## Na3As (P63/mmc), at a temperature of 300 K
ML-r²SCAN results
lattice thermal diffusivity: 0.85 mm²/s

## AgCa2SbO6 (P21/c), at a temperature of 300 K
ML-r²SCAN results
lattice thermal diffusivity: 1.80 mm²/s

## Mg4ZrAs4 (P42/nmc), at 300 K
ML-r2SCAN+rVV10 results
lattice thermal diffusivity: 1.76 mm²/s

## Y3Ba4F17 (P1), at a temperature of 300 K
ML-r²SCAN results
lattice thermal diffusivity: 0.46 mm²/s

## HgAl16Be7Se32 (P1), at a temperature of 300 K
ML-r2SCAN+rVV10 results
lattice thermal diffusivity: 2.49 mm²/s

## Bi2AsIO8 (Cc), at a temperature of 300 K
ML-r²SCAN results
lattice thermal diffusivity: 0.53 mm²/s

## Na3PSe3 (P213), at a temperature of 300 K
ML-r2SCAN+rVV10 results
lattice thermal diffusivity: 0.310 mm²/s

## AuMnNaF6 (P-31c), at a temperature of 300 K
ML-r2SCAN+U results
lattice thermal diffusivity: 0.60 mm²/s

## ReZnAg2S4 (P-42c), at a temperature of 300 K
ML-r²SCAN results
lattice thermal diffusivity: 0.57 mm²/s

## ScTeI (I222), at 300 K
ML-r2SCAN+rVV10 results
lattice thermal diffusivity: 1.99 mm²/s

## Al11BeMg3Ge4N19 (I-42m), at a temperature of 300 K
ML-r²SCAN results
lattice thermal diffusivity: 30.2 mm²/s

## In4HgP4Te (R3m), at a temperature of 300 K
ML-r2SCAN+rVV10 results
lattice thermal diffusivity: 2.12 mm²/s

## MnSn(TaO4)2 (P21/m), at 300 K
ML-r2SCAN+U results
lattice thermal diffusivity: 2.29 mm²/s

## TiBi2O5 (Cmc21), at a temperature of 300 K
ML-r²SCAN results
lattice thermal diffusivity: 0.65 mm²/s

## GaF3 (I212121), at a temperature of 300 K
ML-r²SCAN results
lattice thermal diffusivity: 2.44 mm²/s

## CaY2O4 (Fd-3m), at 300 K
ML-r²SCAN results
lattice thermal diffusivity: 7.3 mm²/s

## Sr5Sb4 (Cmce), at 300 K
ML-r2SCAN+rVV10 results
lattice thermal diffusivity: 1.04 mm²/s

## MgZrAl2O6 (R-3), at a temperature of 300 K
ML-r²SCAN results
lattice thermal diffusivity: 3.30 mm²/s

## BaSb2Se2C2 (P1), at 300 K
ML-r2SCAN+rVV10 results
lattice thermal diffusivity: 0.80 mm²/s

## CrSrP2O7 (P-1), at a temperature of 300 K
ML-r2SCAN+U results
lattice thermal diffusivity: 1.11 mm²/s

## CdZn2As6O12 (R-3), at a temperature of 300 K
ML-r²SCAN results
lattice thermal diffusivity: 0.80 mm²/s

## Rh2MnSO3 (P-1), at a temperature of 300 K
ML-r²SCAN results
lattice thermal diffusivity: 2.88 mm²/s

## La2O3 (P-3m1), at a temperature of 300 K
ML-r²SCAN results
lattice thermal diffusivity: 1.91 mm²/s

## RbSiClO6 (P312), at a temperature of 300 K
ML-r²SCAN results
lattice thermal diffusivity: 3.07 mm²/s

## Ti4Pd3CaO12 (Cc), at a temperature of 300 K
ML-r²SCAN results
lattice thermal diffusivity: 1.29 mm²/s

## AuNaO2 (Pmmm), at a temperature of 300 K
ML-r²SCAN results
lattice thermal diffusivity: 6.0 mm²/s

## NiCaO2 (R-3m), at a temperature of 300 K
ML-r²SCAN results
lattice thermal diffusivity: 4.6 mm²/s

## CeMgCuS4 (Imma), at a temperature of 300 K
ML-r²SCAN results
lattice thermal diffusivity: 2.22 mm²/s

## Co2Ti2ScSb3 (Pmn21), at a temperature of 300 K
ML-r2SCAN+rVV10 results
lattice thermal diffusivity: 3.67 mm²/s

## Ga2Ca3N4 (Pnna), at a temperature of 300 K
ML-r²SCAN results
lattice thermal diffusivity: 1.38 mm²/s

## Ga2SnO4 (P63mc), at 300 K
ML-r²SCAN results
lattice thermal diffusivity: 1.33 mm²/s

## SrCaSi10P10 (C2/c), at 300 K
ML-r²SCAN results
lattice thermal diffusivity: 1.95 mm²/s